Machine-learning estimates for real and hypothetical materials

According to ML-r²SCAN+rVV10, amorphous Si62Sr15Ca13Al10 oxide (remark: a learned potential made the glass) has a tensile modulus of 68 GPa.
At the ML-DFT-r2SCAN level, amorphous N58Hf17Al25 (remark: a learned potential made the glass; the modulus is about 15% above a fully relaxed glass's) shows a tensile modulus of 192 GPa.
According to ML-r²SCAN+rVV10, TiO2-doped SrO glass (12 mol% TiO2) (remark: a learned potential made the glass) has a tensile modulus of 54 GPa.
According to ML-DFT-r2SCAN, non-crystalline Fe60B27Nb13 (remark: a learned potential made the glass; the modulus is about 15% above a fully relaxed glass's) has a tensile modulus of 188 GPa.